Machine-learning estimates (not simulated directly).

With ML-r2SCAN meta-GGA, we obtain for ZnRu3MgY (R3m, #160) a heat of formation of -0.2 eV/atom.
With ML-r2SCAN meta-GGA, we obtain for ZnCu2La (P63/mmc, #194) a heat of formation of -0.2 eV/atom.
Calculations on BaSr23Sn4O32 (Cmmm) with ML-r2SCAN meta-GGA yield a heat of formation of -2.8 eV/atom.
Calculations on InCs3S3 (Cmce, #64) with ML-HSE06 hybrid DFT yield a heat of formation of -1.2 eV/atom.